Estimated by a model fitted to DFT

estimated r2SCAN gives Cl on interstitial sites [+3] in In2O3 (bixbyite) a migration enthalpy of 1.65 eV.